compound	symmetry	method	net magnetic moment μ [μB/atom]
tetragonal Mn$_{3}$Zn$_{2}$CrSi$_{8}$Ir$_{20}$Pt$_{6}$	P4mm	ML-r2SCAN	0.001